formula & symmetry & theory & result \\
\hline
HfPdRhSn & F-43m & ML-r2SCAN meta-GGA & Debye temperature 199 K \\
LaIrGe & P4/nmm, no. 129 & ML-r²SCAN+rVV10 & highest phonon frequency 240 cm-1 \\
C$_{12}$H$_{12}$FN$_{5}$O$_{3}$ & P-1, no. 2 & ML-r²SCAN+rVV10 shifted to the HSE06 gap & direct absorption at 589 nm 0.0 per μm \\
YNi$_{3}$RuPt$_{2}$Au$_{3}$ & P4/mmm, no. 123 & ML-r2SCAN meta-GGA & spin polarisation at Fermi level -40 % \\